Estimates, from a fitted model

# ML-estimated modulus of compression [gigapascals]; ML-estimated enthalpy of formation [eV/atom]; ML-estimated hardness [gigapascals]; ML-estimated Debye temperature [K]
VTa2O9, 83 -2.62 6.1 350
Hf<sub>4</sub>Co<sub>2</sub>O, 171 -1.06 9.4 220
LuRhSn<sub>5</sub>, 82 -0.50 2.98 230
Ag8Cu5O10, 103 -0.45 2.69 210
Mg<sub>2</sub>TlBrO<sub>6</sub>, 57 -1.42 4.23 330
Tl<sub>4</sub>PbCl<sub>6</sub>, 21.2 -1.10 0.311 120
hexagonal CGaN<sub>2</sub> (P6<sub>3</sub>/mmc), 74 -0.11 7.1 420
CaCu3Hf4O12, 199 -2.89 12.2 490
hexagonal Fe<sub>2</sub>S<sub>3</sub>O<sub>8</sub> (P6<sub>3</sub>mc), 39.3 -1.41 3.00 360
CaClI, 16.5 -2.30 0.66 170
SmI<sub>0.01</sub>Br<sub>0.99</sub>O, 46.8 -3.26 2.76 240
Mo<sub>3</sub>P<sub>6.5</sub>O<sub>0.5</sub>, 206 -0.57 11.4 600
Zn<sub>2</sub>GeS<sub>4</sub>, 53 -0.79 3.51 320
InNi<sub>3</sub>C, 172 -0.10 6.1 320
NaRuI<sub>4</sub>, 14.0 -0.54 0.97 110
Al<sub>0.8</sub>Co<sub>1.896</sub>Pd<sub>4.424</sub>W<sub>0.88</sub>, 204 -0.24 4.24 350